# Values estimated by a neural network for possibly hypothetical materials

[ML-r²SCAN+rVV10 with HSE06 band edges] BaTiO₃(100) (P4mm) deposited on SiO₂(110) (I4̄2d): Ev(BaTiO₃) - Ev(SiO₂) = 2.10 eV
[ML-r²SCAN+rVV10 with HSE06 band edges] SrTe(100) (Fm3̄m) deposited on TlBiS₂(101̄1) (R3̄m), fit 2: Ev(SrTe) - Ev(TlBiS₂) = -0.11 eV
[ML-r²SCAN+rVV10 with HSE06 band edges] Fm-3m Li2Te(111) on P4/nmm BiOF(001): Ev(Li₂Te) - Ev(BiOF) = 3.12 eV
[ML-r²SCAN+rVV10 with HSE06 band edges] ThO₂(111) (Fm3̄m) deposited on PbTiO₃(100) (P4mm): Ev(ThO₂) - Ev(PbTiO₃) = -0.96 eV
[ML-r²SCAN+rVV10 with HSE06 band edges] RbLaO₂(101̄4) (R3̄m) deposited on ZrO₂(001) (P4₂/nmc): Ev(RbLaO₂) - Ev(ZrO₂) = 1.90 eV
[ML-r²SCAN+rVV10 with HSE06 band edges] CaSO₄(100) (Cmcm) deposited on BiVO₄(010) (C2/c): Ev(CaSO₄) - Ev(BiVO₄) = -0.92 eV
[ML-r²SCAN+rVV10 with HSE06 band edges] GaSb(110) (F4̄3m) deposited on GaN(110) (F4̄3m): Ev(GaSb) - Ev(GaN) = 2.05 eV
[ML-r²SCAN+rVV10 with HSE06 band edges] RbNdS₂(101̄4) (R3̄m) deposited on La₂O₃(011̄1) (P3̄m1) (remark: 4f levels left out): Ev(RbNdS₂) - Ev(La₂O₃) = 1.06 eV